Surrogate-model predictions for possibly hypothetical materials (not first-principles results).

compound  space group  system  functional  result
Ca2Hf4O9F2  C2/m  -  ML-r2SCAN  Debye-averaged speed of sound 3.14 km s⁻¹
Cu2MgF6  C2/c  -  ML-r2SCAN  effective mass of holes in the c direction 8.2 mₑ
MnNaCs2F6  C2/m  -  ML-r2SCAN+U  widest gap in the phonon density of states 81 cm⁻¹
B14H18F6N2O2  P-1  -  ML-r2SCAN+rVV10 shifted to the HSE06 gap  birefringence at 589 nm 0.152
Au4Ag5Mg4  P-3m1  -  ML-r2SCAN  absorptive part of the interband relative permittivity at 1 eV 32.0
LiO3  Imm2  -  ML-r2SCAN and HSE06  centre of the most intense infrared absorption band 825 cm⁻¹
NiGaO4B  Pccn  -  ML-r2SCAN  average energy of the polar longitudinal-optic modes 73.2 meV
Bi4In6Ba  C2/m  -  ML-r2SCAN+rVV10  reflectivity for light of wavelength 550 nm 66.0 %
Ga3AgS2Se2  P-4m2  -  ML-r2SCAN shifted to the HSE06 gap  n at 589 nm 2.81
Rb3Zr3P8Pt2S23  P1  at a temperature of 300 K  ML-r2SCAN+rVV10  c-axis lattice thermal conductivity 0.46 W/mK
In4CuPtSm2  Amm2  -  ML-r2SCAN  transverse acoustic velocity 2.15 km s⁻¹
CuAlS2(101) on a LaCuOS(001) substrate  -  -  ML-r2SCAN+rVV10  shortest interatomic distance across the interface 2.16 Å
NiCoTiCa  F-43m  -  ML-r2SCAN  R_min at the reflectivity dip 47.1 %
InNa3F6  I4/mmm  -  ML-r2SCAN+rVV10  magnetization M 0.000 μB/atom
HfGeSe  P4/nmm  -  ML-r2SCAN  vibrational free energy at 600 K -157 meV/atom
Ba2UTe2IrS8  P2/c  -  ML-r2SCAN+rVV10  Young modulus 44.4 GPa